Rough figures, taken from calculations and perturbed at random.

This section concerns In incorporated on Al or Ga sites at the Al$_{0.25}$Ga$_{0.75}$As/GaAs(001) heterojunction interface (0.78×10¹⁴ per cm²), whose change in band lineup (Al$_{0.25}$Ga$_{0.75}$As minus GaAs) in approximate DFT-r2SCAN is about 0.02 eV.
The short answer is that the approximate DFT-HSE06 change in band lineup (Al$_{0.25}$Ga$_{0.75}$N minus GaN) for B incorporated on Al or Ga sites at the Al$_{0.25}$Ga$_{0.75}$N/GaN(0001) heterojunction interface (2.85×10¹⁴ per cm²) is 0.0 eV.
Checked the approximate DFT-r2SCAN change in band lineup (In$_{0.5}$Al$_{0.5}$As minus In$_{0.5}$Ga$_{0.5}$As) for the In$_{0.5}$Al$_{0.5}$As/In$_{0.5}$Ga$_{0.5}$As(001) heterostructure with an interfacial As atom replaced by P (1.44×10¹⁴ per cm²) and got 0.0 eV.
Question: For the AlAs/GaAs(001) heterostructure with an interfacial As atom replaced by Sb (0.78×10¹⁴ per cm²), what is the change in band lineup (AlAs minus GaAs) in approximate DFT-r2SCAN? Answer: 0.0 eV.
The approximate DFT-HSE06 prediction for the change in band lineup (InAs minus GaSb) of the InAs/GaSb(001) heterostructure with an interfacial Ga atom replaced by B (1.33×10¹⁴ per cm²) is -0.01 eV.
At the approximate DFT-r2SCAN level, the shift in band alignment of silicon with respect to Si$_{0.75}$Ge$_{0.25}$ for substitutional Pb on Ge or Si sites at the Si/Si$_{0.75}$Ge$_{0.25}$(001) heterointerface (0.83×10¹⁴ per cm²) (remark: the alloy is an ordered stand-in) is 0.0 eV.
For substitutional Sc on the Al, Ga or In site at the In$_{0.5}$Al$_{0.5}$P/In$_{0.5}$Ga$_{0.5}$P(001) heterointerface (0.78×10¹⁴ per cm²), the change in band lineup (In$_{0.5}$Al$_{0.5}$P minus In$_{0.5}$Ga$_{0.5}$P) at the approximate DFT-r2SCAN level of theory is 0.02 eV.
For Mn incorporated on Al or Ga sites at the Al$_{0.25}$Ga$_{0.75}$N/GaN(0001) heterojunction interface (2.85×10¹⁴ per cm²), the approximate DFT-HSE06 change in band lineup (Al$_{0.25}$Ga$_{0.75}$N minus GaN) is about 0.11 eV.
The approximate DFT-r2SCAN change in band lineup (AlAs minus GaAs) for Cl_i at the AlAs/GaAs(001) heterointerface (1.56×10¹⁴ per cm²) is 0.1 eV.
